* BaP2Si (C2/c, no. 15), barium vacancy (V_Ba) diffusion, ion charge: 2, path: the easiest: ML-r2SCAN on a learned potential's paths migration barrier 0.98 eV